Surrogate-model predictions

| compound | space group | case | theory | remark | result |
|---|---|---|---|---|---|
| HfZrO4 | Pc | Zr interstitial adjacent to Mg on the Hf sublattice, an ordered alloy | ML-predicted HSE06 | shallow levels aren't counted | transition level above valence band (+2/0) 4.1 eV |
| zinc-blende InP | F-43m | first-neighbour pair formed by As substituting for In and a single Sr atom replacing In | estimated HSE06 | - | stabilization energy of the pair in As_In(0) + Sr_In(-1) → As_In–Sr_In(-1) 0.37 eV |
| β-Si3N4 | - | Ti atom occupying a Si site next to Y in place of one Si atom | ML-estimated HSE06 | - | complex binding energy, Ti_Si(0) + Y_Si(-1) → Ti_Si–Y_Si(-1) 0.14 eV |
| cuprite Cu2O | - | Al_Cu-C_O complex | ML-HSE06 | - | charge-conserving binding energy for Al_Cu(+2) + C_O(-1) → Al_Cu–C_O(+1) 1.66 eV |
| monoclinic HfO2 | P21/c | complex of Se on the O site and Y at a Hf site | estimated HSE06 | - | charge-conserving binding energy for Se_O(+6) + Y_Hf(-1) → Se_O–Y_Hf(+5) 1.65 eV |
| ZrSiO4 | I41/amd | F replacing an O atom paired with an extra, interstitial Fe atom | ML-HSE06 | - | binding energy when E_F lies at the valence band's top -1.14 eV |
| 4H-SiC | P63mc | nearest-neighbor pair of antimony substituting for carbon and sulfur substituting for carbon | estimated HSE06 | shallow levels aren't counted | +3/+2 level below the conduction band minimum 1 eV |
| sinoite (Si2N2O) | - | I on O's site next to La on Si's site | estimated HSE06 | - | binding energy (positive if they attract) (I_O(+2) + La_Si(+1) → I_O–La_Si(+3)) 1.9 eV |
| bixbyite In2O3 | - | +1 state of W_int | surrogate HSE06 | - | migration barrier 1.55 eV |
| MgO | Fm-3m | C occupying one Mg site immediately neighbouring substitutional N on the O site | ML-predicted HSE06 | shallow levels aren't counted | +5/+1 charge-state transition energy above the VBM 0.73 eV |
| wurtzite AlN | - | complex of W at a site normally held by Al and one As atom in place of a host N atom at nearest-neighbour separation | ML-HSE06 | - | binding energy of the pair in charge state +2 0.84 eV |
| alpha-quartz SiO2 | P3221 | Y atom occupying a Si site paired with interstitial H | ML-estimated HSE06 | - | binding energy (positive if they attract) (Y_Si(+1) + H_i(+1) → Y_Si–H_i(+2)) 0.7 eV |
| InGaZnO4 | P2/m | nearest-neighbor pair of the Ga vacancy and substitutional Sn on the Zn sublattice, an ordered alloy | ML-HSE06 | shallow levels aren't counted | +2/0 thermodynamic level (from VBM) 0.99 eV |
| h-BN | P63/mmc | Cl on N's site next to N on B's site | ML-estimated HSE06 | - | pair binding energy (Cl_N(0) + N_B(-1) → Cl_N–N_B(-1)) 4.25 eV |
| beta-Ga2O3 | - | Cd replacing a Ga atom paired with substitutional Hf on the Ga sublattice | estimated HSE06 | shallow levels aren't counted | transition level above valence band (+1/0) 0.56 eV |
| wurtzite GaN | - | La occupying one Ga site in the first coordination shell of one Mn atom in place of a host Ga atom | ML-predicted HSE06 | - | binding energy (positive if they attract) (La_Ga(0) + Mn_Ga(0) → La_Ga–Mn_Ga(0)) 0.38 eV |
| cubic Y2O3 | Ia-3 | single As atom replacing Y as a nearest neighbour of the B-on-Y substitution | estimated HSE06 | shallow levels aren't counted | thermodynamic charge transition level (+3/+2) from the valence band 0.62 eV |
| zinc-blende GaAs | - | Li_Ga-Cu_i complex | ML-predicted HSE06 | - | binding energy of the complex formed via Li_Ga(-2) + Cu_i(+1) → Li_Ga–Cu_i(-1) 1.08 eV |
| Ge | Fd-3m | Au migration by the vacancy mechanism, diamond-cubic, on Ge's site, paired with a vacancy of Ge, charge +1 | ML-r2SCAN | - | long-range migration barrier 1.03 eV |
| ZrO2 | P42/nmc | interstitial Ar diffusion, tetragonal, charge 0 | ML-estimated r2SCAN | - | migration barrier 1.29 eV |
| ZnS | F-43m | Si_Zn–V_Zn complex [-2], zinc-blende | ML-r2SCAN | - | migration barrier 1.85 eV |
| zinc-blende CdTe | F-43m | Cl_i defect immediately neighbouring the Zr_Cd substitutional defect | estimated HSE06 | shallow levels aren't counted | transition level above valence band (+3/+1) 0.04 eV |
| rutile SnO2 | - | Ga on Sn's site next to interstitial Na | ML-estimated HSE06 | - | binding energy (positive if they attract) (Ga_Sn(-1) + Na_i(+1) → Ga_Sn–Na_i(0)) 0.71 eV |
| zircon-type HfSiO4 | - | Fe_Si substitutional defect next to C on the O sublattice | ML-HSE06 | shallow levels aren't counted | thermodynamic 0/-1 level above the valence band 4 eV |